# Output of a DFT surrogate (not calculations)

At the ML model of the study of a defect (r2SCAN, against HSE06's band edges) level, Co substituting for Ge in GeSnS₄ in I4̄, tetragonal (remark: further charges may be stable) shows a defect's formation energy in mid-gap, under the growth that favours it of 1.61 eV.
At the ML-r2SCAN+rVV10 level, Os(0001)/B₂O₃(011̄1) (trigonal boria structure) (remark: this method failed a lab check) shows a work of separation of 0.54 J/m².
At the ML-r2SCAN+U+rVV10 level, the (0001) surface of CoO2 in R-3m (from the bulk band edges) shows an ionization potential of 8.61 eV.
At the ML-r²SCAN level, Ni₂Rh₃Pt₈ in P1̄, triclinic shows an estimated band gap of 0.00 eV.
At the ML-r²SCAN level, La₃In₂Ga₄ (001) in C2/m, monoclinic shows a work function of 3.65 eV.
According to ML-r²SCAN, CaRu4Nb6 in I-42m has an estimated band gap of 0.00 eV.
At the ML-r2SCAN+rVV10 level, C₁₀H₁₈AgN₃O₆ in P1̄, triclinic shows a mean electron effective mass of 7.2 electron masses.
According to ML-r2SCAN+rVV10, non-crystalline Si-Ca-B-O-N (cation ratio Si:Ca:B = 56:31:13, N/(N+O) = 0.2) (remark: a learned potential made the glass) has a Young's modulus of 80 GPa.